These calculated values have been blurred a little, so none is exact

## α-Al2O3, Ge_Al substitutional defect in the first coordination shell of substitutional Ga on the Al site
approximate HSE06 results
energy released by the reaction Ga_Al(0) + Ge_Al(+1) → Ga_Al–Ge_Al(+1): 0.26 eV

## rock-salt MgO, F on O's site next to N on O's site
approximate HSE06 results
transition level above valence band (+1/0): 1.47 eV

## quartz-type GeO2, F in place of one O atom paired with substitutional N on the O sublattice
approximate HSE06 results
remark: F_O–N_O(0) has rearranged away from the named sites; at or just beyond a band edge in HSE06
transition level for 0/-2 relative to the VBM: 6.1 eV

## zinc-blende GaAs in F-43m, S at a site normally held by As adjacent to the N_As substitutional defect
approximate HSE06 results
binding energy in the neutral charge state: -0.04 eV

## Si-I, nearest-neighbour configuration of a single Se atom replacing Si and the Ni interstitial
approximate HSE06 results
reaction energy gain for Se_Si(+1) + Ni_i(0) → Se_Si–Ni_i(+1): 0.41 eV

## monoclinic HfO2 in P21/c, S_O-Sn_Hf complex
approximate HSE06 results
remark: a level of S_O–Sn_Hf may be missing
location of ε(+2/0) above the valence band edge: 1.85 eV

## wurtzite AlN, Ga on the Al sublattice directly beside a single Ga atom replacing Al
approximate HSE06 results
binding energy evaluated at the valence band's top: 0.2 eV

## 2H-WSe2, nearest-neighbor pair of Cl in place of one Se atom and Cl in place of one Se atom
approximate HSE06 results
equilibrium binding energy at the conduction band's bottom: 0.85 eV

## C in Fd-3m, +3 state of La(i), diamond-cubic
approximate r2SCAN results
remark: In r2SCAN, with 2 unpaired electrons, a form that isn't compact lies up to 1.6 eV below the one that the barrier counts from
activation energy for migration (in all three dimensions): 3.18 eV

## diamond-cubic Ge in Fd-3m, C-on-Ge substitution paired with interstitial O at nearest-neighbour distance
approximate HSE06 results
fixed-charge binding energy for C_Ge(0) + O_i(0) → C_Ge–O_i(0): 0.18 eV

## sphalerite-type CdTe, one H atom in an interstitial position in the first coordination shell of one H atom in an interstitial position
approximate HSE06 results
binding energy (positive if they attract) (Fermi level at mid-gap): 1.56 eV

## wurtzite GaN, Fe at a Ga site next to substitutional P on the N sublattice
approximate HSE06 results
stabilization energy of the pair in Fe_Ga(0) + P_N(0) → Fe_Ga–P_N(0): 0.03 eV

## ZrO2 in P21/c, interstitial As in the -1 charge state, monoclinic
approximate r2SCAN results
migration barrier (within the (1 0 0) plane): 1.48 eV

## 4H-SiC, B on C's site next to interstitial H
approximate HSE06 results
remark: at or just beyond a band edge in HSE06
+1/0 transition level relative to the CBM (downward): 3.47 eV

## 2H-WS2, Cl on S's site next to Ta on W's site
approximate HSE06 results
binding energy (positive if they attract) (Cl_S(+1) + Ta_W(-1) → Cl_S–Ta_W(0)): 0.72 eV

## β-Si3N4, nearest-neighbor pair of Si replacing a N atom and Hf at a Si site
approximate HSE06 results
binding energy (positive if they attract) (Hf_Si(0) + Si_N(-1) → Hf_Si–Si_N(-1)): 0.24 eV

## cubic BN, complex of Mg occupying one B site and a single B vacancy at nearest-neighbour separation
approximate HSE06 results
remark: Mg_B–v_B(0) can rearrange into a lower defect; Mg_B–v_B can rearrange into a lower defect
charge-neutral pair binding energy: 1.29 eV

## Sc2O3, diffusing Na interstitials, q = +1, bixbyite
approximate r2SCAN results
migration enthalpy (in all three dimensions): 0.89 eV

## HfZrO4 in Pc, complex of Sc occupying one Hf site and the F-on-O substitution at nearest-neighbour separation, an ordered alloy
approximate HSE06 results
transition level above valence band (0/-1): 5.24 eV

## cassiterite (SnO2), indium at a tin site
approximate HSE06 results
transition level above valence band (+1/0): 0.58 eV

## β-Ga2O3, nearest-neighbour pair of the V_O defect and the V_Ga defect
approximate HSE06 results
remark: v_Ga–v_O can rearrange into a lower defect
transition level above valence band (0/-1): 1.22 eV

## bulk 2H-MoS2, nearest-neighbour configuration of the P_S substitutional defect and a single P atom replacing S
approximate HSE06 results
remark: P_S–P_S(-1) has its parts in two layers
pair binding energy at total charge -1: 0.07 eV

## hafnon, HfSiO4, P substituting for Si next to one Si atom in place of a host Hf atom
approximate HSE06 results
+1/0 level relative to the VBM: 4.98 eV

## α-quartz SiO2, Hf_Si-S_O complex
approximate HSE06 results
binding energy for Hf_Si(0) + S_O(+1) → Hf_Si–S_O(+1): 0.63 eV

## CuAu-I ordered InGaAs2 in P-4m2, Be_Ga-H_i pair, an ordered alloy
approximate HSE06 results
binding energy (positive if they attract) (between neutral defects): 1.24 eV

## zinc-blende ZnTe, interstitial Ca carrying total charge +2
approximate HSE06 results
hopping barrier for long-range diffusion (in all three dimensions): 1.63 eV

## Ni in Fm-3m, Ti_Ni with a neighbouring V_Ni, fcc
approximate r2SCAN results
migration enthalpy (in all three dimensions): 0.94 eV

## ZnS in F-43m, La migration by the interstitial mechanism, zinc-blende, charge +3
approximate HSE06 results
kinetic barrier to long-range diffusion (in all three dimensions): 0.54 eV

## Ta in Im-3m, vacancy-assisted Pd on Ta sites (with V_Ta), bcc
approximate r2SCAN results
hopping barrier for long-range diffusion (in all three dimensions): 1.45 eV

## sinoite (Si2N2O), C on N's site next to a vacancy of O
approximate HSE06 results
+2/+1 thermodynamic level below the CBM: 6.01 eV

## crystalline InGaZnO4, with Ga and Zn ordered in rows, Mg substituting for Zn in the first coordination shell of substitutional W on the In site
approximate HSE06 results
binding energy, neutral complex from neutral partners: 0.09 eV

## rock-salt TaC, vacancy-mediated Zn_Ta (V_Ta partner)
approximate r2SCAN results
remark: The lowest form has the vacancy as far from the guest as the definition allows, so they may repel, and be kept together only by the definition
activation energy for migration (in all three dimensions): 4.54 eV